Compound & Space group & System & Method & Remark & Result \\
\hline
tetragonal MgF$_2$ (100) on tetragonal Ba$_3$SiO$_5$ (110) & - & - & ML-r2SCAN+rVV10 & this method failed a lab check & work of separation 1.24 J/m² \\
W2MnB2 & P4/mbm & (301) surface & ML-DFT-r2SCAN & - & work function 4.51 eV \\